| Formula | Method | Remark | Electron barrier from the first layer into the second layer [eV] |
|---|---|---|---|
| Al0.9375In0.0625As–GaSb0.3125P0.6875 heterointerface, strained to GaAs (001) | ML-HSE06 + SOC | this method failed a lab check | 0.21 |
| Al0.875Ga0.125Sb/In0.375Al0.625As0.375Sb0.625 on GaSb(110) | ML-HSE06 + SOC | this method failed a lab check | -0.30 |
| AlAs–GaSb0.0625As0.9375 heterointerface, strained to AlAs (110) | ML-HSE06 + SOC | this method failed a lab check | -0.15 |
| GaP0.875As0.125–Cd0.8125Hg0.1875Se heterointerface, strained to In0.498Ga0.502As (001) | ML-HSE06 + SOC | this method failed a lab check | -0.65 |
| Al0.0625In0.9375As–GaSb heterointerface, strained to GaSb (110) | ML-HSE06 + SOC | this method failed a lab check | 0.88 |
| InP0.0625As0.9375–GaSb0.6875As0.3125 heterointerface, strained to Ge (110) | ML-HSE06 + SOC | this method failed a lab check | 0.58 |
| Mg0.875Cd0.125S–Al0.6875Ga0.3125As0.5625P0.4375 heterointerface, strained to GaAs (110) | ML-HSE06 + SOC | this method failed a lab check | -0.04 |
| Ga0.75Al0.25N–In0.25Al0.3125Ga0.4375N heterointerface, strained to Al0.5Ga0.5N (0001) | ML-HSE06 + SOC | this method failed a lab check | -0.64 |
| Al0.375Ga0.625As/InAs on GaAs(001) | ML-HSE06 + SOC | this method failed a lab check | -0.91 |
| In0.3125Ga0.6875As0.4375P0.5625–Ga0.4375In0.5625P heterointerface, strained to AlAs0.6875P0.3125 (001) | ML-HSE06 + SOC | this method failed a lab check | 0.07 |
| InAs–In0.25Al0.75As0.5Sb0.5 heterointerface, strained to GaSb (110) | ML-HSE06 + SOC | this method failed a lab check | 1.14 |
| GaAs0.625P0.375/In0.1875Al0.8125As0.4375P0.5625 on GaAs(110) | ML-HSE06 + SOC | this method failed a lab check | -0.07 |
| GaP0.6875As0.3125–Ga0.625In0.375P heterointerface, strained to GaP (001) | ML-HSE06 + SOC | this method failed a lab check | -0.11 |
| MgS–In0.4375Ga0.5625As0.9375P0.0625 heterointerface, strained to Ge (110) | ML-HSE06 + SOC | this method failed a lab check | -0.83 |
| Ga0.9375Al0.0625N–Ga0.6875In0.3125N heterointerface, strained to Al0.3125Ga0.6875N (0001) | ML-HSE06 + SOC | this method failed a lab check | -0.93 |
| GaSb–AlSb0.4375As0.5625 heterointerface, strained to InP (001) | ML-HSE06 + SOC | this method failed a lab check | -0.09 |
| Al0.8125In0.1875As–Al0.625Ga0.375As0.6875P0.3125 heterointerface, strained to In0.1875Al0.5625Ga0.25As (110) | ML-HSE06 + SOC | this method failed a lab check | -0.05 |
| In0.25Ga0.75Sb/GaSb on InAs(110) | ML-HSE06 + SOC | this method failed a lab check | 0.08 |
| In0.0625Al0.25Ga0.6875N/Mg0.125Cd0.125Zn0.75O on AlN(10−10) | ML-HSE06 + SOC | this method failed a lab check | -0.64 |
| Al0.625In0.375As–Al0.3125In0.6875As heterointerface, strained to GaP (110) | ML-HSE06 + SOC | this method failed a lab check | -0.14 |
| In0.375Al0.3125Ga0.3125P–GaAs heterointerface, strained to GaAs (001) | ML-HSE06 + SOC | this method failed a lab check | -0.19 |
| CdTe0.75Se0.25–ZnPo heterointerface, strained to CdTe (001) | ML-HSE06 + SOC | this method failed a lab check | 0.30 |
| In0.3125Ga0.6875As0.9375P0.0625–Cd0.6875Hg0.3125S heterointerface, strained to In0.25Al0.75P (001) | ML-HSE06 + SOC | this method failed a lab check | -0.66 |
| Al0.9375Ga0.0625P/AlAs0.875P0.125 on GaAs(001) | ML-HSE06 + SOC | this method failed a lab check | 0.36 |